ML estimates for real and hypothetical materials

Calculations on Cmcm Ca3VN3(001) on Fm-3m KBr(110) with ML-r2SCAN+rVV10 with HSE06 band edges yield a valence offset (film less substrate) of 3.46 eV.
Calculations on Ce2As2Ge3 (P2/m) with ML-r2SCAN yield a formation energy of -0.80 eV per atom.
Calculations on Cl on O's site in Ba2LaSbO6 (R-3) (in the growth that favours it most) with ML-r2SCAN with HSE06 band edges (remark: further charges may be stable) yield a formation energy with Fermi level in mid gap of 2.24 eV.
Calculations on ZnN2H4Te (P1) with ML-HSE06 yield an estimated band gap of 2.94 eV.